About these data: all values are estimated by a machine-learned model of the named method and are neither calculated nor measured. Some random noise has been added.

The surrogate HSE06 functional places the binding energy (energy released when two neutral defects form a neutral pair) for a single Zn interstitial next to Sr on the Sc sublattice in Sc2O3 at 5.5 eV.
Here the work of separation for a film of Ag(111) on Ta-ended TaN(10-12) (tungsten carbide structure) with O at 11.7 atoms per nm² at the interface (remark: this method has passed no lab check, and failed one on pairs that react) is given by surrogate r2SCAN+rVV10 as 0.4 J/m².
Checked the surrogate HSE06 binding energy (drop in energy from two distant neutral defects to one neutral pair) for an extra Co atom between lattice sites adjacent to the Cd_Si substitutional defect in SiGe (F-43m) and got 1.7 eV.
For reference, the surrogate HSE06 pair dissociation energy (energy needed to split the neutral pair into isolated neutral defects) for a defect pair in quartz-type GeO2 with the S-on-O substitution next to Si occupying one O site is -0.2 eV.
